Surrogate-model predictions

Fm-3m LaTe(100) on Fm-3m TaN(100) by ML-r²SCAN+rVV10 -> work of separation 1.24 J/m²